Sc₂SnTe₄ (R3̄m), Te-on-Sn antisite defect (Te_Sn), at the chemical potential limit most favorable to the defect; ML-r2SCAN+rVV10 with HSE06 band edges (remark: further charges may be stable); formation energy with Fermi level in mid gap 1.00 eV
CoIr₃RhW₅ (P4/mmm); ML-r2SCAN; shear modulus 174 GPa
C₃H₁₀ClN₃S (P1̄); ML-HSE06; predicted band gap 4.85 eV
a-(ZrO₂)₀.₆₅₅(La₂O₃)₀.₁₃₂(HfO₂)₀.₁₉₅(B₂O₃)₀.₀₁₇; ML-r2SCAN+rVV10 (remark: a learned potential made the glass); Young's modulus 121 GPa
I4/mmm Ba2ZrO4(001) on P63/mmc WS2(0001); ML-r2SCAN+rVV10 with HSE06 band edges; valence offset (film less substrate) 0.08 eV
cubic CsBr (110)/cubic PbTe (110) heterojunction; ML-r2SCAN+rVV10 with HSE06 band edges; valence offset (film less substrate) -2.28 eV
crystalline Zr₃TiN₄/a-HfO₂ interface; ML-r2SCAN (remark: a learned potential made the glass; this method failed a lab check); effective work function 3.45 eV
molybdenum sulfide selenide (P6̄m2), P substitutional on Se (P_Se); ML-HSE06 (remark: further charges may be stable); transition level above valence band (+1/0) 0.06 eV
LaCu3Si2 (P6/mmm); ML-r2SCAN; predicted band gap 0.00 eV
a-Ge₇As₄₇Te₃₇S₉ (at.%); ML-r2SCAN+D3 (remark: a learned potential made the glass); formation energy 0.08 eV/atom
potassium bismuth sulfide (R3̄m); ML-r2SCAN and r2SCAN+rVV10; static permittivity 43.8
a-(Al₂O₃)₀.₅₀₄(TeO₂)₀.₃₇₄(B₂O₃)₀.₁₂₂; ML-r2SCAN with HSE06's shift (remark: a learned potential made the glass; this method failed a lab check); predicted Tauc gap 4.26 eV
SrHgTi2O6 (P42mc); ML-HSE06; electronic permittivity 5.60
a-(Ta₂O₅)₀.₄₆(HfO₂)₀.₃₉₄(ZrO₂)₀.₁₄₆; ML-r2SCAN with HSE06's shift (remark: a learned potential made the glass; this method failed a lab check); predicted Tauc gap 4.76 eV
RhSi₄ (Cmcm); ML-r2SCAN; shear modulus 68 GPa
1L SnO supported on Cu₃Au (111); ML-r2SCAN+rVV10 with HSE06 band edges (remark: this method failed a lab check); electron barrier 1.48 eV
VNi3 on AlGaN2(0001); ML-r2SCAN with HSE06 band edges (remark: this method failed a lab check); electron barrier 1.64 eV
AlP/Al0.75Ga0.25As0.875P0.125 on InAs0.75Sb0.25(001); ML-HSE06+SOC (remark: this method failed a lab check); electron barrier from the first layer into the second 0.26 eV
Hf (0001)–Ti-terminated Ti₅Si₃ (0001) interface; ML-r2SCAN+rVV10 (remark: this method failed a lab check); work of separation 3.49 J/m²
1L InSe supported on Pb (110); ML-r2SCAN+rVV10; unrelaxed work of separation 0.35 J/m²
LaLuSe₃ (R3m); ML-r2SCAN+rVV10 (remark: without LO-TO splitting); top optical phonon 192 cm-1
amorphous Sc69Ti31 oxide; ML-r2SCAN+rVV10 (remark: a learned potential made the glass); density 3.90 g/cm³
Zn2AuAlS4 (I-42m); ML-HSE06; predicted band gap 2.56 eV
a-(Nb₂O₅)₀.₆₉(Al₂O₃)₀.₃₁; ML-r2SCAN (remark: a learned potential made the glass); static dielectric constant 16.6
platinum (P6₃/mmc), dilute Sb impurity; ML-r2SCAN; heat of solution from its element -0.57 eV
Fr₃Mn₂Cl₇ (R3̄); ML-r2SCAN+U+rVV10; bulk modulus 24.6 GPa
film of cubic SiC₂N₄ (111) on tetragonal CuBSe₂ (101); ML-r2SCAN+rVV10 (remark: this method failed a lab check); work of separation 0.92 J/m²
Pr₄N₃ (R3̄m); ML-PBEsol (remark: 4f levels left out); predicted band gap 0.00 eV
Ta₃Nb₆Ga₂Sn (P4̄m2); ML-r2SCAN; mean linear thermal expansion at 300 K 7.8 ppm/K
Ba₃La₂WO₉ (P3̄m1), (101̄1) surface, from the bulk band edges; ML-HSE06; ionization energy 4.98 eV
Nb₈P₃Te₄Se (R3̄m); ML-r2SCAN; plasma frequency 2.69 eV
AuBa (P6₃/mmc), (112̄2) surface; ML-r2SCAN; work function 2.38 eV